Rough figures, taken from calculations and perturbed at random.

For crystalline TaWN2 on amorphous ZrO2 (remark: a learned potential made the glass), the unrelaxed work of adhesion at the approximate r2SCAN meta-GGA level of theory is 1.61 J m-2.
The approximate r2SCAN meta-GGA number for the unrelaxed work of adhesion of largely disordered BaRe on amorphous HfO2 (remark: a learned potential made the glass) is 3.18 J m-2.
According to approximate r²SCAN+rVV10, the rigid work of separation for monolayer PbI2 on Bi(0001) equals 0.2 J m-2.
Note on a Pd(110) contact to 1L arsenene (remark: the sheet didn't stay whole): rigid work of separation with approximate r²SCAN+rVV10 is about 3.85 J m-2.
Within approximate r2SCAN meta-GGA, the unrelaxed work of adhesion for largely disordered OsPb on amorphous Al2O3 (remark: a learned potential made the glass) comes to 0.60 J m-2.
Q: What is the approximate r2SCAN meta-GGA unrelaxed work of adhesion for crystalline W3Mo on amorphous Al2O3 with 2 O/nm² between them (remark: a learned potential made the glass)? A: about 2.04 J m-2.
In approximate r²SCAN+rVV10, the rigid work of separation associated with monolayer MoTe2 on Td-WTe2 is about 0.07 J m-2.
With exchange and correlation described by approximate r2SCAN meta-GGA, the unrelaxed work of adhesion for AlRu in contact with amorphous SiO2 (remark: a learned potential made the glass) is about 0.86 J m-2.
